Estimated by a model fitted to DFT

ML-r2SCAN+rVV10 predicts that Bi3Se4(0001) [R-3m]/CrBr3(0001) [R-3] (remark: this method failed a lab check: work of separation) has a separation work of 0.23 J/m^2.
ML-r2SCAN+rVV10 gives the CuZn(110)/IrO2(100) (rutile type) interface (remark: this method has passed no lab check, and failed one on pairs that react) an ideal work of separation (W_sep) of 2.7 J/m^2.
ML-r2SCAN+rVV10 gives HfIr3(111) [Pm-3m]/SrTiO3(100) [Pm-3m] (remark: this method failed a lab check: work of separation) a separation work of 1.94 J/m^2.
ML-r2SCAN+rVV10 gives Rh2P(111) [Fm-3m]/LaPd3(111) [Pm-3m] a separation work of 2.47 J/m^2.
ML-r2SCAN+rVV10 gives LaCuOS(001) [P4/nmm]/ScF3(100) [Pm-3m] a separation work of 0.4 J/m^2.
ML-r2SCAN+rVV10 gives TmAu(110) [Pm-3m]/AgYTe2(001) [P-421m] (remark: this method failed a lab check: work of separation) a separation work of 1.2 J/m^2.
ML-r2SCAN+rVV10 gives ZrSi(001) [Cmcm]/K3P(0001) [P63/mmc] (remark: this method failed a lab check: work of separation) a separation work of 0.69 J/m^2.
ML-r2SCAN+rVV10 predicts that the Ca(001)/Ru-terminated RuSi(111) (caesium chloride type) interface (remark: this method has passed no lab check, and failed one on pairs that react) has an ideal work of separation (W_sep) of 2.76 J/m^2.
ML-r2SCAN+rVV10 gives C(0001) [P63/mmc]/LuIr2(111) [Fd-3m] a separation work of 1 J/m^2.
ML-r2SCAN+rVV10 gives LuS(100) [Fm-3m]/SrRuO3(010) [Pnma] a separation work of 4.84 J/m^2.
ML-r2SCAN+rVV10 predicts that LuMg(100) [Pm-3m]/Fe2B(001) [I4/mcm] has a separation work of 4.56 J/m^2.
ML-r2SCAN+rVV10 gives TiSi2(010) [Cmcm]/Sc3InN(100) [Pm-3m] a separation work of 2.76 J/m^2.